Machine-learning estimates for possibly hypothetical materials.

ML-r²SCAN run on MgHf4Si3 in P6_3/mmc, No. 194, (0001) facet finished: surface energy σ = 1.52 J/m²
ML-r²SCAN run on Fr3RbGe2F12 in P-3m1, No. 164 finished: hole eff. mass = 22.4 m_0
ML-r2SCAN+rVV10 with HSE06 band edges run on graphite–ML GeSe interface (remark: this method failed a lab check) finished: Schottky barrier height for electrons = 1.40 eV
ML-r2SCAN+D3 run on amorphous Ge26Sb9S42Te23 (remark: a learned potential made the glass) finished: per-atom formation energy = -0.15 eV atom⁻¹
ML-HSE06, on the structure from r2SCAN+rVV10 run on strontium orthosilicate in Pnma, No. 62 finished: HSE06 electronic dielectric constant = 2.79
ML-r²SCAN run on AlC6Ge in P6_3mc, No. 186 finished: low-frequency dielectric constant = 7.9
ML-r2SCAN+rVV10 run on YI4 in Fd-3m, No. 227, (511) facet finished: surface energy σ = 0.14 J/m²
ML-r²SCAN run on a-Al2O3–B2O3–Na2O–SiO2 (54.2 mol% Al2O3, 25.2 mol% B2O3, 7.5 mol% Na2O, 13.1 mol% SiO2) (remark: a learned potential made the glass) finished: static relative permittivity εr = 6.48
ML-r2SCAN+rVV10 with HSE06 band edges run on monolayer WSe2 on 1T-TaS2 (remark: this method failed a lab check) finished: Schottky barrier height for electrons = 1.54 eV
ML-r2SCAN and HSE06 run on S2(Ru2O4)(HPO3)2·4H2O in P-1 finished: high-frequency relative permittivity = 2.86
ML-r2SCAN with HSE06's shift run on a-MgO–La2O3–TiO2 (41.9 mol% MgO, 19.8 mol% La2O3, 38.3 mol% TiO2) (remark: a learned potential made the glass; this method failed a lab check) finished: estimated Tauc gap energy ET = 4.60 eV
ML-r2SCAN+U run on Ba12Al14O33 in P1, at 300 K finished: phonon thermal conductivity of the isotopically pure crystal = 1.53 W/mK